barium telluride (Fm-3m, No. 225), Ba_i migration, ion charge: 2, path: the easiest | ML-r2SCAN+rVV10 on a learned potential's paths | activation barrier for hopping: 0.71 eV
Fm-3m Pd(100) deposited on Fm-3m YN(100) | ML-r2SCAN+rVV10 (remark: this method failed a lab check) | W_sep: 2.28 J m-2
LaAgSb2O5(001) (P2_1/c, No. 14) | ML-r2SCAN+rVV10 | surface energy σ: 0.40 J m-2
InGaAs2(110) contacted by LaSe | ML-DFT (r2SCAN) | interfacial energy per unit area (γ_int): 0.34 J m-2
Mg2F3 (F-43m) | ML-hybrid DFT (HSE06) | formation energy per atom: -3.18 eV/atom
P6_3/mmc Zr(0001) deposited on P6_3/mmc PtSb(10-10) | ML-r2SCAN+rVV10 (remark: this method failed a lab check) | W_sep: 3.03 J m-2
Al4Tl9Sb3P34(102) (I-42m, No. 121) | ML-DFT (r2SCAN) | ΔE_H* (r2SCAN): -0.51 eV
Fm-3m NbN(100)/P2_1/m ZrSe3(001) interface | ML-r2SCAN+rVV10 with HSE06 band edges (remark: this method failed a lab check) | φ_Bn: 0.25 eV
Ni(111) on ZnWO4(010) (wolframite structure) | ML-r2SCAN+rVV10 with HSE06 band edges | φ_Bn: 0.63 eV
Fe-Co-Ru compound Fe2CoRu (Fm-3m, No. 225) | ML-DFT (r2SCAN) | predicted bandgap energy: 0.00 eV
In11GaSeS9 (R3c) | ML-r2SCAN+rVV10 | formation energy per atom: -0.60 eV/atom
VPd3Pt4 (I4/mmm) | ML-r2SCAN, quasi-harmonic to first order | direction-averaged linear expansion coefficient α_L(300 K) computed with the r2SCAN functional: 10.3 ppm/°C
Cd3ZnSe4 (cadmium zinc selenide) (P-43m, No. 215), Nd on the Cd site (Nd_Cd) | ML-DD-RSH-CAM (remark: further charges may be stable; 4f levels left out) | (1+/0) donor level above the valence band: 2.20 eV
Si(110) contacted by Fe3Si, with Al segregated at the interface | ML-r2SCAN with HSE06 band edges (remark: this method failed a lab check) | φ_Bn: 0.44 eV
Zn0.1875Cd0.8125Se/In0.4375Ga0.5625As on InP(001) | ML-HSE06 + spin-orbit coupling (remark: this method failed a lab check) | CBO (In0.4375Ga0.5625As relative to Zn0.1875Cd0.8125Se): -0.04 eV
tetragonal double perovskite Sr2CaWO6, temp. 300 K | ML-DFT (r2SCAN) | k_L (no isotope scattering): 1.78 W m⁻¹ K⁻¹
K-Na-Bi compound K3Na3Bi2 (P4/nmm, No. 129), (101) slab | ML-r2SCAN+rVV10 | ionization potential (IP): 2.35 eV
TeSeCl (C2/m, No. 12) | ML-PBEsol + spin-orbit coupling | ρ(300 K): 64 μΩ·cm
LuFeSi (Pnma) | ML-DFT (r2SCAN) | intraband plasma frequency: 1.83 eV
a-AgTeSe (atomic ratio Ag:Te:Se = 32:47:21) | ML-r2SCAN+rVV10 (remark: a learned potential made the glass) | formation energy: 0.02 eV/atom
BaGeSe2 (P2_1/c, No. 14) | ML-r2SCAN+rVV10 (remark: without LO-TO splitting) | ω_max(Γ): 241 cm^-1
Ti-Zn-Sn compound TiZnSn (Cmmm, No. 65), (100) slab | ML-DFT (r2SCAN) | surface energy σ: 1.11 J m-2
C5H12PGaO (P21/c) | ML-hybrid DFT (HSE06) | predicted bandgap energy: 5.86 eV
Rb5NaO2Se (P4/mmm) | ML-r2SCAN+rVV10 | conduction-band effective mass: 0.44 m_e